# Neural-network predictions (not calculations)

ML-r2SCANh run on Zr2BaO5 (#62) finished: energy of formation = -3.60 eV per atom
ML-r²SCAN run on In2PtZn2 (P4/mbm) finished: energy of formation = -0.22 eV per atom